A fitted model's guesses for possibly hypothetical materials (not simulated directly)

interface of InAs with Al₀.₈₇₅In₀.₁₂₅As (substrate: In₀.₂₅Al₀.₇₅As(001))
functional: ML-HSE06 with spin–orbit coupling
remark: this method failed a lab check
valence-band edge of InAs above that of In₀.₁₂₅Al₀.₈₇₅As: 0.67 eV

In0.3125Ga0.6875As0.0625P0.9375/In0.4375Al0.25Ga0.3125As0.4375P0.5625 on In0.5Al0.5P(001)
functional: ML-HSE06 with spin–orbit coupling
remark: this method failed a lab check
valence-band edge of In₀.₃₁₂₅Ga₀.₆₈₇₅As₀.₀₆₂₅P₀.₉₃₇₅ above that of In₀.₄₃₇₅Al₀.₂₅Ga₀.₃₁₂₅As₀.₄₃₇₅P₀.₅₆₂₅: -0.04 eV